{"compound": "triclinic TlZn2AlO2(OH)4F2", "space_group": "P1", "method": "ML-HSE06+D3", "predicted bandgap [eV]": 3.31}
{"compound": "cubic CaAu4Sb12", "space_group": "Im-3", "system": "neutral Sb-site vacancy, in the antimony-rich limit", "method": "ML-DFT (r2SCAN)", "formation energy E_f [eV]": 0.75}
{"compound": "1T-PdTe2 (0001) on hexagonal InN (10-10)", "method": "ML-r2SCAN+rVV10 with HSE06 band edges", "remark": "this method failed a lab check", "electron Schottky barrier [eV]": -0.69}
{"compound": "TlPbMnCl6", "space_group": "P1", "method": "ML-r2SCAN+U+rVV10", "electron effective mass [mₑ]": 4.4}
{"compound": "Al0.75Ga0.25As0.1875P0.625Sb0.1875/Si0.6875Ge0.28125Sn0.03125 heterojunction on GaAs(001)", "method": "ML-HSE06 + SOC", "remark": "this method failed a lab check", "conduction-band edge of Si0.6875Ge0.28125Sn0.03125 above that of Al0.75Ga0.25As0.1875P0.625Sb0.1875 [eV]": -0.25}
{"compound": "C2/c Nb2O5(100) on Pm-3m SrTiO3(100)", "method": "ML-r2SCAN+rVV10 with HSE06 band edges", "valence-band edge of Nb2O5 above that of SrTiO3 [eV]": -0.40}
{"compound": "hexagonal Ba2Mg2CuP3", "space_group": "P63/mmc", "method": "ML-DFT (r2SCAN)", "electronic dielectric permittivity ε_el (r2SCAN meta-GGA)": 8.7}
{"compound": "trigonal CdGa2Se4", "space_group": "P-3m1", "method": "ML-r2SCAN and r2SCAN+rVV10", "static relative permittivity": 11.3}
{"compound": "SmTa4Se8", "space_group": "P63/mmc", "method": "ML-DFT (r2SCAN)", "remark": "4f levels left out", "predicted bandgap [eV]": 0.00}
{"compound": "GaAsSb (Sb content 56.25%)/InGaAs (In content 68.75%) heterojunction on InAs0.5625Sb0.4375(001)", "method": "ML-HSE06 + SOC", "remark": "this method failed a lab check", "valence-band edge of GaAs0.4375Sb0.5625 above that of In0.6875Ga0.3125As [eV]": 0.32}
{"compound": "cubic CdSe (100)/monoclinic TaSe3 (001)", "method": "ML-r2SCAN+rVV10", "remark": "this method failed a lab check", "work of separation [J/m²]": 0.33}
{"compound": "PbZrO3/KNbO3 heterojunction on LaAl0.25Sc0.75O3(001)", "method": "an ML model of a dielectric-dependent hybrid + SOC", "remark": "this method failed a lab check", "conduction-band edge of KNbO3 above that of PbZrO3 [eV]": -1.22}
{"compound": "Ba5Hf2N6", "space_group": "P-1", "method": "ML-DFT (r2SCAN)", "static relative permittivity": 21.9}
{"compound": "cubic CaS (100)/tetragonal SnO2 (110) heterostructure", "method": "ML-r2SCAN+rVV10 with HSE06 band edges", "valence-band edge of CaS above that of SnO2 [eV]": 2.29}
{"compound": "tetragonal BeAlCrO4", "space_group": "P4122", "method": "ML-DFT (r2SCAN)", "valence-band hole effective mass [mₑ]": 8.1}
{"compound": "monoclinic Y2Sc4Sn2CSe3", "space_group": "C2/c", "method": "ML-DFT (r2SCAN)", "predicted bandgap [eV]": 0.00}